# A fitted model's guesses for possibly hypothetical materials

We ran ML-HSE06 on the orthorhombic MnLi2GeO4 (100) surface (Immm, #71) (from the bulk band edges) and found that its E_vac − E_VBM is 5.06 eV.

When a zinc atom occupying a copper lattice site in tetragonal MgCu2SiTe4 (I-42m, #121) is calculated with ML-r²SCAN+rVV10 with HSE06 band edges (remark: further charges may be stable), the (0/+1) level relative to the valence band maximum is 1.47 eV.

When AlGaAs2(001) with a TaS2 overlayer is calculated with ML-r2SCAN, the γ_int is 0.28 J m-2.

When monoclinic Sc2NI3 (C2/m, #12) is calculated with ML-r²SCAN+rVV10, the m_e* is 1.16 mₑ.

When beryllium diffusion via vacancies in orthorhombic Be3CuBS5 (C222_1, #20) (ion charge: 1, path: the easiest) is calculated with ML-HSE06 on a learned potential's paths, the diffusion barrier is 1.32 eV.

When In2AsP(001) with a Zr2Cu overlayer is calculated with ML-r2SCAN, the γ_int is -1.21 J m-2.

We ran ML-r²SCAN+rVV10 on rhombohedral Pb3Se4 (R-3m, #166) (remark: without LO-TO splitting) and found that its highest-frequency Γ mode without LO–TO splitting is 170 1/cm.

We ran ML-r²SCAN+U on Ba8La2Bi6Se5O15 (C2) and found that its formation energy from the elements is -2.31 eV atom⁻¹.